Output of a DFT surrogate for materials that may not exist (not simulated directly).

When Zr3Pd4Sn4 (space group I-42m) is calculated with ML-r²SCAN, the infrared intensity sum is 1925 km/mol.
We ran ML-r2SCAN+rVV10 and r2SCAN on Ca3SbAs (space group Pmmn) and found that its infrared intensity sum is 1697 km/mol.
We ran ML-r²SCAN on SrLaYPd3S4 (space group I-42d) and found that its infrared intensity sum is 3484 km/mol.
When SrHCl (space group P4/nmm) is calculated with ML-r²SCAN, the infrared intensity sum is 2805 km/mol.
When Ag2O (space group Pnma) is calculated with ML-r²SCAN, the infrared intensity sum is 904 km/mol.
When NaLi7H8F16 (space group R-3m) is calculated with ML-r²SCAN, the infrared intensity sum is 24305 km/mol.
We ran ML-r²SCAN on BaSr3O4 (space group Pm-3m) and found that its infrared intensity sum is 5273 km/mol.
We ran ML-r2SCAN+rVV10 and r2SCAN on Cs3YTe3 (space group C2/m) and found that its infrared intensity sum is 599 km/mol.
When Sr8TaNbFe2O16 (space group Cmmm) is calculated with ML-r2SCAN+U and HSE06, the infrared intensity sum is 28489 km/mol.
We ran ML-r2SCAN+U and HSE06 on NiDy2O4 (space group I41/amd) and found that its infrared intensity sum is 5111 km/mol.
When Ba2CrTaO6 (space group Fm-3m) is calculated with ML-r2SCAN+U and HSE06, the infrared intensity sum is 12962 km/mol.
When LaCrSbO6 (space group P312) is calculated with ML-r2SCAN+U and HSE06, the infrared intensity sum is 9527 km/mol.
We ran ML-r2SCAN and HSE06 on Ge6MoRu2O12 (space group C2/m) and found that its infrared intensity sum is 19213 km/mol.
We ran ML-r²SCAN on AlZn2GaGeO7 (space group P-421m) and found that its infrared intensity sum is 7617 km/mol.
We ran ML-r2SCAN+U and HSE06 on NaDyHgWO6 (space group P21) and found that its infrared intensity sum is 9190 km/mol.
We ran ML-r2SCAN+U and HSE06 on SrW2(P2O7)2 (space group P-1) and found that its infrared intensity sum is 17891 km/mol.
We ran ML-r²SCAN on TiGa2ZnN4 (space group I-42m) and found that its infrared intensity sum is 9113 km/mol.
We ran ML-r2SCAN+U and HSE06 on Fr2KTiF6 (space group Immm) and found that its infrared intensity sum is 2439 km/mol.
When Ag2ZnGeTeS3 (space group Cm) is calculated with ML-r2SCAN+rVV10 and r2SCAN, the infrared intensity sum is 1865 km/mol.
We ran ML-r²SCAN on BaNH (space group Pnma) and found that its infrared intensity sum is 1973 km/mol.
We ran ML-r2SCAN and HSE06 on SrCuV2O7 (space group Pnma) and found that its infrared intensity sum is 9021 km/mol.
We ran ML-r2SCAN+rVV10 and r2SCAN on Sr4AlGa3Bi3AsS16 (space group P3m1) and found that its infrared intensity sum is 10461 km/mol.
We ran ML-r²SCAN on Y2CuHfO6 (space group R3m) and found that its infrared intensity sum is 8815 km/mol.
When As2SeS2 (space group P21/c) is calculated with ML-r2SCAN+rVV10 and r2SCAN, the infrared intensity sum is 1159 km/mol.
When Zn2MnH6 (space group R3) is calculated with ML-r2SCAN+U and HSE06, the infrared intensity sum is 8060 km/mol.
We ran ML-r2SCAN and HSE06 on Zr2Zn3Co3N5O4 (space group C2) and found that its infrared intensity sum is 17590 km/mol.
When La6Al2Cd2Se7S7 (space group P21/c) is calculated with ML-r²SCAN, the infrared intensity sum is 8752 km/mol.
We ran ML-r2SCAN and HSE06 on BaCu3O4 (space group Cmmm) and found that its infrared intensity sum is 4205 km/mol.
We ran ML-r2SCAN+rVV10 and r2SCAN on In13As5Se11S2 (space group R3m) and found that its infrared intensity sum is 4711 km/mol.
We ran ML-r2SCAN+U+rVV10 and HSE06 on CuSr2F6 (space group P-1) and found that its infrared intensity sum is 1731 km/mol.
When BaSrTiZrO6 (space group P21) is calculated with ML-r²SCAN, the infrared intensity sum is 16799 km/mol.
When Sr4Co2BSeO13 (space group Pnma) is calculated with ML-r2SCAN+U and HSE06, the infrared intensity sum is 13654 km/mol.